At the ML-r2SCAN level, HfV2Pd8 intermetallic in C2/m, #12 shows an estimated VBM–CBM gap of 0.0 eV.

At the ML-r2SCAN level, yttrium zirconium tin phosphide (Y2ZrSnP4) in P2/m, #10 shows an estimated VBM–CBM gap of 0.0 eV.

According to ML-r2SCAN, barium aluminum oxide (Ba3AlO4) in I4/mcm, #140 has an estimated VBM–CBM gap of 0.0 eV.

At the ML-r2SCAN level, Mg4Be2Zn6Cd3Te15 in P-1, #2 shows an estimated VBM–CBM gap of 2.1 eV.